Estimated by a model fitted to DFT

trigonal BaZnO$_{2}$ (0001) with a trigonal MgBe$_{2}$N$_{2}$ (0001) overlayer
functional: ML-r²SCAN+rVV10
work of separation: 0.8 J/m²

cubic K$_{2}$Pt (110) with a monoclinic Cu$_{2}$SnS$_{3}$ (010) overlayer
functional: ML-r²SCAN+rVV10
work of separation: 1.2 J/m²

orthorhombic SrCaSi (001) with a trigonal GaPO$_{4}$ (0001) overlayer
functional: ML-r²SCAN+rVV10
work of separation: 2.9 J/m²

cubic ZnSe (110) with a hexagonal TaSi$_{2}$ (0001) overlayer
functional: ML-r²SCAN+rVV10
remark: this method failed a lab check: work of separation
work of separation: 1.1 J/m²